According to ML-HSE06, Al20Ge5S12O8 in #14 has an ε_inf of 5.00.
At the ML-r2SCAN level, the (201) Sc5AgZn4 surface in #123 shows an E_vac − E_F of 3.57 eV.